# Values estimated by a neural network for known or invented materials (not simulated directly)

compound & space group & theory & daylight transmittance of a 10 nm film [%] \\
\hline
VMnAuTi & F-43m & ML-r2SCAN & 23.8 \\
Ga7Cu2SiAs6O16 & C2/m & ML-r2SCAN & 77.6 \\
Sc2CrN & Immm & ML-r2SCAN & 32.8 \\
Hf2ZnSn3 & Cm & ML-r2SCAN & 18.4 \\
La3Ni2Au2 & C2/m & ML-r2SCAN & 28.2 \\
Ti4SiMo9Ir3 & C2 & ML-r2SCAN & 11.9 \\
Ca2ZrAl5Cu8Ag & P-4m2 & ML-r2SCAN & 30.4 \\
KBaLaPd & Pmc2_1 & ML-r²SCAN+rVV10 & 51.4 \\
SrPtCuAs2 & I-4m2 & ML-r2SCAN & 34.4 \\
Y8IrCu2 & Pmmm & ML-r2SCAN & 27.9 \\
ZnSnN & C2/m & ML-r²SCAN+rVV10 & 41.7 \\
Sb2AsSe3 & C2/m & ML-r²SCAN+rVV10 & 14.5 \\
Ti2CuSn & P4/mmm & ML-r2SCAN & 26.2 \\
SrCaPtSi3 & Fmmm & ML-r2SCAN & 39.6 \\
AlCoCu3 & Pmm2 & ML-r2SCAN & 26.4 \\
MgIn3GaCu2Pd6Au2 & P4/nmm & ML-r2SCAN & 40.2 \\
GeRh6Pt & C2/m & ML-r2SCAN & 12.5 \\
Sr6Ca4Zn12Ga15Cu8Ag5 & C2 & ML-r2SCAN & 23.6 \\
TiAlSi2PPd7 & Pm & ML-r2SCAN & 21.8 \\
CaMo2PbAl & I4mm & ML-r2SCAN & 18.6 \\
SbTe4As3Pd20 & Pc & ML-r2SCAN & 27.6 \\
Fe3Si2 & Cmcm & ML-r2SCAN & 23.1 \\
Bi3Fe2PdO9 & P-3m1 & ML-r²SCAN+U & 62.2 \\
Mn2Pd7Sn3 & I4/mmm & ML-r2SCAN & 34.0 \\
Sr9Pt3N2 & P-3m1 & ML-r²SCAN+rVV10 & 54.1 \\
Ta2VCr3 & R-3m & ML-r2SCAN & 8.9 \\
NaBa4Cd3 & P4/mmm & ML-r2SCAN & 42.9 \\
La2PdZn3 & Pmm2 & ML-r2SCAN & 38.3 \\
LaAgInPd2 & Imm2 & ML-r2SCAN & 37.7 \\
ZrRh4Ga2Al & R-3m & ML-r2SCAN & 25.8 \\
V2Pt9Ge & P4/mmm & ML-r2SCAN & 11.4 \\
Sc12Ti4Rh2O11 & Cmmm & ML-r2SCAN & 39.2 \\